A fitted model's guesses for known or invented materials (not calculations)

| Crystal | Symmetry | Method | Remark | Estimated bandgap [eV] |
|---|---|---|---|---|
| rhombohedral CoSc3O6 | R3 | ML-hybrid DFT (HSE06) | - | 4.36 |
| triclinic LiSmMo6Se6S2 | P-1 | ML-hybrid DFT (HSE06) | 4f levels left out | 1.59 |
| LiNiPO4 | Pnma | ML-GW (G₀W₀@r²SCAN) | - | 5.61 |
| monoclinic V2Mn4Ga3C3 | C2/c | ML-hybrid DFT (HSE06) | - | 0.00 |
| triclinic CsNaFeBr4 | P-1 | ML-hybrid DFT (HSE06) | - | 3.52 |
| tetragonal PbLaTi2O6 | P4/mmm | ML-hybrid DFT (HSE06) | - | 0.00 |
| monoclinic Rb2CdSiTe4 | C2 | ML-hybrid DFT (HSE06) | - | 2.24 |
| triclinic K2SrO2 | P-1 | ML-G0W0 with spin-orbit coupling | - | 3.94 |
| CsNa3MoO5 | Pccn | ML-hybrid DFT (HSE06) | - | 4.68 |
| tetragonal Pd6Pt2Al | P42/mnm | ML-hybrid DFT (HSE06) | - | 0.00 |
| cubic Si7C | P-43m | ML-hybrid DFT (HSE06) | - | 0.07 |
| tetragonal RbCeTiSb24Se9S31 | I4/mmm | ML-DD-RSH-CAM with spin-orbit coupling | - | 1.14 |
| rhombohedral Bi6TaO12 | R-3 | ML-hybrid DFT (HSE06) | - | 0.00 |
| orthorhombic HfTaNbON4 | Cmc21 | ML-evGW0 | - | 2.47 |
| cubic TiV3C | Pm-3m | ML-hybrid DFT (HSE06) | - | 0.00 |
| monoclinic Ge3As2Te6 | Cm | ML-hybrid DFT (HSE06) | - | 0.27 |
| tetragonal Pd9PtSb2 | P4/mmm | ML-hybrid DFT (HSE06) | - | 0.00 |
| Rb4CaSi2S6 | C2 | ML-hybrid DFT (HSE06) | - | 4.03 |
| orthorhombic SrK2InTe4 | I222 | ML-hybrid DFT (HSE06) | - | 0.00 |
| monoclinic CsNbV2O8 | P21/m | ML-DD-RSH-CAM with spin-orbit coupling | - | 5.82 |
| rhombohedral Cs3BS3 | R-3c | ML-GW (G₀W₀@HSE06) | - | 4.93 |
| monoclinic NpFCl3 | P21/m | ML-hybrid DFT (HSE06) | - | 3.10 |
| CuAg6SCl3O | P-1 | ML-hybrid DFT (HSE06) | - | 1.16 |
| monoclinic CH4N5Cl | Cc | ML-hybrid DFT (HSE06) | - | 4.94 |
| rhombohedral Cs2K2CuNiC8N8 | R3m | ML-hybrid DFT (HSE06) | - | 2.96 |
| LiTlCo2F8 | Cmmm | ML-hybrid DFT (HSE06) | - | 2.44 |
| orthorhombic NaLu2Te2Br3 | Pmmn | ML-hybrid DFT (HSE06) | - | 2.31 |
| K6Ca2Sn3O11 | I-42m | ML-hybrid DFT (HSE06) | - | 4.03 |
| triclinic BaSr4YCr4F22 | P-1 | ML-hybrid DFT (HSE06) | - | 2.17 |
| triclinic AgCu3In4Te8 | P1 | ML-hybrid DFT (HSE06) | - | 0.99 |
| tetragonal Li6CaO4 | P42/nmc | ML-hybrid DFT (HSE06) | - | 6.21 |
| Sr2CoTeO6 | Fm-3m | ML-GW (G₀W₀@r²SCAN) | - | 2.43 |